Crystal & Space group & Functional & Cohesive energy per atom [eV atom⁻¹] \\
\hline
YSnSbO6 & Cmmm & ML-DFT (r2SCAN) & 5.34 \\
La15Bi16InO48 & R3 & ML-DFT (r2SCAN) & 5.36 \\
monoclinic VTi$_{2}$S$_{4}$ & C2/m & ML-DFT (r2SCAN) & 5.25 \\
CdTa2O5 & Amm2 & ML-DFT (r2SCAN) & 6.51 \\
orthorhombic barium tetraborate & Cmcm & ML-DFT (r2SCAN) & 6.67 \\
KSb(PO4)2 & P-3 & ML-r²SCAN+rVV10 & 4.99 \\
Zr2Si3O10 & Pmn21 & ML-r²SCAN+rVV10 & 6.94 \\
trigonal TlScV$_{2}$O$_{8}$ & P$\bar{3}$m1 & ML-DFT (r2SCAN) & 5.62 \\
Cs2K3Ba9Sr6W5 & P3m1 & ML-r²SCAN+rVV10 & 2.94 \\
monoclinic LiAg$_{3}$Bi$_{3}$WO$_{8}$ & C2/c & ML-DFT (r2SCAN) & 4.18 \\
orthorhombic NiPd$_{9}$In$_{2}$ & Pmma & ML-DFT (r2SCAN) & 4.16 \\
tetragonal Ag$_{2}$Zn$_{2}$ThSiO$_{4}$(PO$_{4}$)$_{2}$ & I4$_{1}$/acd & ML-DFT (r2SCAN) & 5.33 \\
orthorhombic TmHf$_{2}$ZrN$_{4}$ & Imma & ML-DFT (r2SCAN) & 7.24 \\
orthorhombic Na$_{2}$HfSe$_{3}$ & Cmc2$_{1}$ & ML-DFT (r2SCAN) & 4.13 \\
hexagonal MgTi$_{4}$SnC$_{2}$ & P$\bar{6}$m2 & ML-DFT (r2SCAN) & 5.57 \\
monoclinic Ba$_{3}$Sr$_{6}$La$_{2}$O$_{6}$ & C2/c & ML-r²SCAN+rVV10 & 4.64 \\
orthorhombic Gd$_{2}$Ni$_{2}$Zn & Immm & ML-DFT (r2SCAN) & 4.15 \\
orthorhombic Cu$_{2}$AlS$_{3}$ & Imm2 & ML-DFT (r2SCAN) & 4.12 \\
cubic Ti$_{3}$Ir$_{4}$O$_{12}$ & I$\bar{4}$3d & ML-DFT (r2SCAN) & 5.78 \\
tetragonal Ir$_{2}$SiO$_{6}$ & P4$_{2}$22 & ML-DFT (r2SCAN) & 5.43 \\
NbVCo2Si2 & Pm & ML-DFT (r2SCAN) & 5.49 \\
triclinic Nb$_{13}$Fe$_{6}$S$_{13}$ & P1 & ML-DFT (r2SCAN) & 5.56 \\
monoclinic AgLi$_{2}$Cu$_{2}$N$_{4}$ & C2/m & ML-DFT (r2SCAN) & 3.69 \\
RbZrFe4Se3S & P4/mmm & ML-DFT (r2SCAN) & 4.28 \\